Estimated by a model fitted to DFT

* zinc-blende InP (space group F-43m), N_P-Si_In complex: surrogate HSE06 neutral-state association energy -0.09 eV
* θ-Al2O3, boron on the aluminum site paired with an aluminum vacancy: ML-HSE06 binding energy when E_F lies at the valence band's top 0.05 eV